| Formula | Space group | Case | Theory | Remark | Result |
|---|---|---|---|---|---|
| indium orthovanadate | Cmcm | v_In migration, ion charge: 3, path: the easiest | ML-r²SCAN on a learned potential's paths | - | migration energy 1.97 eV |
| NaHf9Sc3C18 | Immm | - | ML-DFT-r2SCAN | - | heat of formation -0.60 eV/atom |
| a-H-C-Ag (26 at.% C and 14 at.% Ag, balance H, ρ = 3.125 g/cm³) | - | - | ML-r²SCAN+rVV10 | a learned potential made the glass | Young's modulus (Y) 389 GPa |
| Ba2SrAg3BiTe7 | P2_12_12 | - | ML-r²SCANh | without LO-TO splitting | top zone-centre optical mode 170 1/cm |